Surrogate-model predictions

Calculations on the -1 state of P(O) diffusing via V(O) in Ga2O3 (β-phase) with ML-estimated HSE06 yield a rate-limiting migration barrier of 3.89 eV.
With surrogate HSE06, we obtain for La on Al's site next to Sb on Al's site in α-Al2O3 a binding energy (positive if they attract) (La_Al(0) + Sb_Al(+2) → La_Al–Sb_Al(+2)) of 0.35 eV.
With surrogate HSE06, we obtain for N on O's site next to P on Ge's site in rutile GeO2 (remark: shallow levels aren't counted) a position of the +1/0 level above the VBM of 1.51 eV.
Calculations on the nearest-neighbour configuration of one Ag atom in place of a host Hf atom and one Cu atom in an interstitial position in baddeleyite-type HfO2 with ML-predicted HSE06 yield a binding energy (positive if they attract) (Ag_Hf(0) + Cu_i(+2) → Ag_Hf–Cu_i(+2)) of 0.99 eV.
With surrogate HSE06, we obtain for the F_i-Li_i pair in α-quartz SiO2 a binding energy in the neutral charge state of 6.88 eV.
Calculations on the 1NN complex of the S-on-O substitution with one F atom in place of a host O atom in bixbyite Sc2O3 with surrogate HSE06 yield a binding energy of the complex formed via F_O(+1) + S_O(0) → F_O–S_O(+1) of 0.24 eV.
With surrogate HSE06, we obtain for interstitial Li next to interstitial Li in β-Si3N4 [P63/m] a stabilization energy of the pair in Li_i(+1) + Li_i(+1) → Li_i–Li_i(+2) of -0.52 eV.
Calculations on In migration by the interstitial mechanism in ZnO [P63mc] (wurtzite, charge +1) with surrogate r2SCAN yield a migration energy of 0.92 eV.
Calculations on a C atom occupying an O site paired with a Sn_Si substitution in HfSiO4 [I41/amd] with estimated HSE06 yield an energy released by the reaction C_O(0) + Sn_Si(0) → C_O–Sn_Si(0) of 0.96 eV.
Calculations on Zn at a site normally held by In in the first coordination shell of an interstitial Ni atom in bixbyite In2O3 [Ia-3] with estimated HSE06 yield a binding energy of the complex formed via Zn_In(-1) + Ni_i(+2) → Zn_In–Ni_i(+1) of 1.54 eV.
With ML-HSE06, we obtain for substitutional Ba on the Ga sublattice paired with P at a Ga site in wurtzite GaN [P63mc] a binding energy (positive if they attract) (Fermi level at mid-gap) of 1.46 eV.
With ML-HSE06, we obtain for the nearest-neighbour configuration of a single Cl atom replacing C and the N_Si substitutional defect in 4H-SiC [P63mc] (remark: shallow levels aren't counted) a +1/0 level, VBM-referenced of 2.57 eV.
With surrogate HSE06, we obtain for a complex of fluorine substituting for sulfur and molybdenum replacing a tungsten atom in 2H-WS2 a binding energy when E_F lies at the valence band's top of -0.03 eV.
With surrogate HSE06, we obtain for a single Ni atom replacing Al adjacent to the V_N defect in wurtzite AlN (remark: shallow levels aren't counted) a position of the +2/+1 level above the VBM of 1.31 eV.
Calculations on Al at a site normally held by Si in the first coordination shell of the Se-on-Ge substitution in SiGe, ordered as zinc blende (the real alloy is random) with estimated HSE06 yield a binding energy when E_F lies at the valence band's top of 1.18 eV.
Calculations on interstitial Ta atoms, q = +1 in ZnS [F-43m] (zinc-blende) with ML-r2SCAN yield a hopping barrier for long-range diffusion of 1.14 eV.